Estimates for ideal, clean interfaces

At the ML-r2SCAN+rVV10 level, cubic ZnSe(110) grown on cubic CuBr(110) shows a work of separation of 0.7 J/m². According to ML-r2SCAN+rVV10, Cmcm YGe3(010) on I-4 Cu2ZnSnS4(100) (remark: this method failed a lab check: work of separation) has a work of separation of 2.3 J/m². At the ML-r2SCAN+rVV10 level, cubic Ca(111) grown on trigonal NiTe2(0001) shows a work of separation of 2.1 J/m². At the ML-r2SCAN+rVV10 level, orthorhombic IrSi(011) grown on tetragonal PbClF(001) (remark: this method failed a lab check: work of separation) shows a work of separation of 0.4 J/m². At the ML-r2SCAN+rVV10 level, hexagonal Ni3N(11-21) grown on cubic GeTe(110) (remark: this method failed a lab check: work of separation) shows a work of separation of 1.8 J/m². According to ML-r2SCAN+rVV10, mullite-type Bi2Al4O9(100) grown on rhombohedral BaTiO3(11-20) has a work of separation of 1.1 J/m². At the ML-r2SCAN+rVV10 level, I4/mmm MoSi2(101) on P42/mnm TiO2(110) (remark: this method failed a lab check: work of separation) shows a work of separation of 1.4 J/m². At the ML-r2SCAN+rVV10 level, tetragonal NbAs(001) grown on cubic K2Se(110) (remark: this method failed a lab check: work of separation) shows a work of separation of 1 J/m². At the ML-r2SCAN+rVV10 level, cubic SiGe(110) grown on monoclinic HfSe3(001) shows a work of separation of 0.5 J/m². According to ML-r2SCAN+rVV10, hexagonal Re(0001) grown on rhombohedral CuAlO2(01-12) (remark: this method failed a lab check: work of separation) has a work of separation of 1.5 J/m². According to ML-r2SCAN+rVV10, Al(111)/NaTaO3(001) (remark: this method failed a lab check: a work of adhesion's change between two substrates) has a work of separation of 1 J/m². According to ML-r2SCAN+rVV10, C2/m Ni3Sn4(100) on Pnma Sr2Ge(001) (remark: this method failed a lab check: work of separation) has a work of separation of 1.8 J/m².